Surrogate-model predictions for possibly hypothetical materials:

- ZrCo5In3 (102) (space group P4/mmm): ML-DFT-r2SCAN work function 4.26 eV
- Yb2Pd2Cd (210) (space group P4/mbm): ML-DFT-r2SCAN work function 3.38 eV
- Y6SbS6 (12-32) (space group R-3): ML-DFT-r2SCAN work function 2.85 eV
- IrTe3 (001) (space group Pnnm): ML-r²SCAN+rVV10 work function 4.85 eV